Output of a DFT surrogate for materials that may not exist (not simulated directly):

When MgMo₅O₁₀ [P2₁/m, No. 11] is calculated with ML-r²SCAN+U, the largest spin moment within a sphere is 1.3 μB.

We ran ML-r²SCAN+U on Y₂Mn₉Bi₂Se₃O₂₄ [P2₁2₁2₁, No. 19] and found that its largest spin moment within a sphere is 4.0 μB.

When CoNi₂Pt₈ [C2/m, No. 12] is calculated with ML-DFT-r2SCAN, the largest spin moment within a sphere is 2.3 μB.

When TiCoIrNi [F4̄3m, No. 216] is calculated with ML-DFT-r2SCAN, the largest spin moment within a sphere is 1.8 μB.

When PbNiBr₆ [R3̄, No. 148] is calculated with ML-r²SCAN+U, the largest spin moment within a sphere is 1.7 μB.

When Ir₂ZrAl [Fmmm, No. 69] is calculated with ML-DFT-r2SCAN, the largest spin moment within a sphere is 0.3 μB.

We ran ML-DFT-r2SCAN on YbRu₂P₂ [I4/mmm, No. 139] and found that its largest spin moment within a sphere is 0.3 μB.

When NiMn₄F₁₀ [P6₃, No. 173] is calculated with ML-r²SCAN+U, the largest spin moment within a sphere is 4.3 μB.